Estimates, from a fitted model

For each compound: ML-estimated bulk modulus K [GPa]; ML-estimated melting temperature [K]
Ti3OsC2 (P6_3/mmc, #194) is 240 2510
Yb(HO)3 is 71 1020
DySbSe4 is 46 1194
Pt4Sb6.2Sn5.8 is 100 1144
Li0.672K0.028CoO2 is 110 1437
K13N2 is 5.6 456
YFe6Si6 is 180 1628
W2S is 170 2124
K2MoP2O7 is 43 1108
Mn2FeCu2(BiO4)2 is 100 1281
Ag2.5Ga0.5 is 100 956
K2CdOsO4 is 67 1234
rhodium(III) bromide (RhBr3) is 24 730
Lu2IrAu8 is 150 1562
MnBSeO is 53 1267
PrRuO3 is 180 1948
CsYO2 (P6_3/mmc, #194) is 80 2009
BaNb6Cr4O28 is 55 1198
Dy0.05Pr0.95TaO4 (P2_1/c, #14) is 160 2114
molybdenum dinitride (MoN2) (Cmc2_1, #36) is 330 1862
BeH2S2 is 18 703
Sm1.76Bi0.24Ir2O7 is 200 1858
CoClF (P4/nmm, #129) is 43 996
YbMg1.9Cd0.1Bi2 is 38 1144